Estimated by a model fitted to DFT

Within estimated HSE06, a Na interstitial beside a Te_C substitution in 4H-SiC is found to have a charge-neutral pair binding energy of 0.46 eV.

Within ML-predicted HSE06, Ca on the Ga sublattice paired with one Ge atom in place of a host Ga atom at nearest-neighbour distance in wurtzite GaN [P63mc] is found to have a complex binding energy, Ca_Ga(0) + Ge_Ga(+1) → Ca_Ga–Ge_Ga(+1) of 0.25 eV.

Within ML-HSE06, As on O's site next to Mo on Al's site in α-Al2O3 is found to have a fixed-charge binding energy for As_O(0) + Mo_Al(+1) → As_O–Mo_Al(+1) of 1.68 eV.

Within ML-estimated HSE06, substitutional As on the Hf sublattice paired with a B_Hf substitution in baddeleyite-type HfO2 is found to have a binding energy, neutral complex from neutral partners of 3.38 eV.